Surrogate-model predictions

tungsten sulfide (WS2) (P63/mmc), Li hopping between interstitial positions, bulk 2H, 1+ charge state
functional: ML-r2SCAN
migration barrier: 0.76 eV

Cu (Fm-3m), V_Cu-mediated Te_Cu diffusion, fcc
functional: ML-predicted r2SCAN
migration barrier: 0.84 eV